These calculated values have been blurred a little, so none is exact

compound & space group & case & theory & remark & result \\
\hline
zinc-blende AsGa & F4̄3m & silicon–gallium complex (Si_As–Ga_As) & approximate HSE06 & - & E(-3/-2) - E_VBM 1.15 eV \\
α-Al2O3 & R-3c & C on Al's site next to Ca on Al's site & approximate HSE06 & - & E(-2/-1) - E_VBM 5.22 eV \\
2H-MoS₂ & - & chlorine–carbon complex (Cl_S–C_S) & approximate HSE06 & - & E(0/+1) - E_VBM 0.02 eV \\
β-Ga₂O₃ & - & zinc–germanium complex (Zn_Ga–Ge_Ga) & approximate HSE06 & - & E(+1/+2) - E_VBM -0.19 eV \\
β-N₄Si₃ & - & oxygen–carbon complex (O_N–C_Si) & approximate HSE06 & - & E(-2/-1) - E_VBM 4.71 eV \\
monoclinic HfO₂ & - & hydrogen–titanium complex (Hᵢ–Ti_Hf) & approximate HSE06 & - & E(0/+1) - E_VBM 3.26 eV \\
diamond cubic Si & - & carbon–antimony complex (Cᵢ–Sb_Si) & approximate HSE06 & - & E(+1/+2) - E_VBM 0.64 eV \\
monoclinic O₂Zr & - & magnesium–aluminum complex (Mg_Zr–Al_Zr) & approximate HSE06 & the host may rearrange around Al_Zr–Mg_Zr(+1); the host may rearrange around Al_Zr–Mg_Zr(0) & E(0/+1) - E_VBM 0.6 eV \\
wurtzite AlN & - & vacancy–hafnium complex (V_N–Hf_Al) & approximate HSE06 & - & E(0/+1) - E_VBM 3.15 eV \\
bixbyite In₂O₃ & - & molybdenum substitutional on indium & approximate HSE06 & - & E(+2/+3) - E_VBM 1.56 eV \\
cubic O₃Y₂ & Ia3̄ & aluminum substitutional on yttrium & approximate HSE06 & - & E(0/+1) - E_VBM 0.62 eV \\
monoclinic HfO₄Zr & Pc & titanium–scandium complex (Ti_Hf–Sc_Hf), ordered alloy phase & approximate HSE06 & the host may rearrange around Sc_Hf–Ti_Hf(+1) & E(0/+1) - E_VBM 0.66 eV \\
cubic MgO & Fm3̄m & vacancy–titanium complex (V_Mg–Ti_Mg) & approximate HSE06 & - & E(+1/+2) - E_VBM -0.38 eV \\